Surrogate-model predictions

estimated r²SCAN+rVV10 predicts that rutile IrO2(110) with a WC-type MoP(10-10) overlayer has a work of separation of 3.21 J/m².
estimated r²SCAN+rVV10 predicts that Mo-terminated Mo2B(001) covered by Pd(001) (remark: this method has passed no lab check, and failed one on pairs that react) has a work of separation of 5.33 J/m².